About these data: all values are estimated by a machine-learned model of the named method and are neither calculated nor measured. Some random noise has been added.

The value we adopt for the ML-DFT (r2SCAN) best-site segregation energy (interface minus semiconductor interior) of an interstitial Ti atom at the plane of contact between NbCrN and Si (100) (remark: an idealized interface) is -3.1 eV.
The entry for the S-on-Si substitution at the interface of SiGe (110) with an overlayer of TaC (remark: an idealized interface) records the ML-DFT (r2SCAN) segregation energy as -3.16 eV.
Density functional theory with ML-hybrid DFT (HSE06) puts the binding energy (positive if they attract) (between neutral defects) for the Te–W complex (Te_O–Wᵢ) in o-HfO₂ (Pca2₁) at 0.42 eV.
Density functional theory with ML-DFT (r2SCAN) puts the segregation energy (best interface site versus semiconductor bulk, negative values favour pile-up) for the As-on-Ge substitution at the boundary between Ge (110) and a film of Hf (remark: an idealized interface) at -1.2 eV.
ML-hybrid DFT (HSE06) | a Pd–Y defect pair (Pd(Sr)–Y(Sr)) in tetragonal SrTiO₃ (I4/mcm) | E_bind (positive if bound) for neutral defects | about 0.9 eV
As for a layer of Ta (110) on a substrate of HfO<sub>2</sub> (110) (polar orthorhombic hafnia structure) with S at an areal density of 12.3 nm^-2 sandwiched between them (remark: this method failed a lab check: a work of adhesion's change between two substrates), the interfacial work of separation (both surfaces relaxed, impurity retained by the one that binds it more strongly) with ML-r²SCAN+rVV10 comes out at 0.7 J/m^2.
Estimated relaxed separation work for Sr (111) on N-terminated Ta<sub>2</sub>N (-12-11) (ε-Fe2N structure) with an amount of Si equivalent to 1/4 ML between them (remark: not checked against measurements) (ML-DFT (r2SCAN)): 1.72 J/m^2.
Result for Bi (0001) on BiOCl (001) (matlockite structure) with H at an areal density of 9.1 nm^-2 where the two meet (remark: this method failed a lab check: a work of adhesion's change between two substrates), ML-r²SCAN+rVV10 level, relaxed work of separation (cost per unit area of detaching the film, with the impurity on the more favourable face): 0.41 J/m^2.
According to ML-DFT (r2SCAN), the relaxed work of adhesion for Cu (111) on YF<sub>3</sub> (010) (β-YF3 structure) with Si at a dose of 5.4e14 cm^-2 trapped beneath the film (remark: not checked against measurements) equals about 0.2 J/m^2.
Our ML-hybrid DFT (HSE06) estimate of the attachment energy (one extra neutral interstitial joining a neutral cluster, positive if bound) for diamond-cubic Ge (Fd-3m) containing a single Li interstitial attached to the Ga3V cluster is 1.4 eV.
The ML-hybrid DFT (HSE06) data give the interstitial binding energy (relative to the existing neutral cluster and a distant neutral interstitial, positive if bound) for the complex formed when a single Ru interstitial joins a complex of one vacancy and two C on adjoining lattice sites in silicon as about 3.5 eV.
System: As at a site normally held by Si at the interface between CaGe and SiGe (100) (remark: an idealized interface); functional: ML-DFT (r2SCAN); segregation energy: about -0.5 eV.
ML-hybrid DFT (HSE06) predicts the E$_b$ (energy released on pairing) for neutral defects for H on O's site next to interstitial Sc in Si2N2O (Cmc21) to be 2.0 eV.
Based on ML-r²SCAN+rVV10, the relaxed separation work for Ru (0001) bonded to C-terminated W<sub>2</sub>C (110) (ζ-Fe2N structure) with C at a coverage of 0.47 ML in between (remark: this method has passed no lab check, and failed one on pairs that react) is estimated at about 3.8 J/m^2.
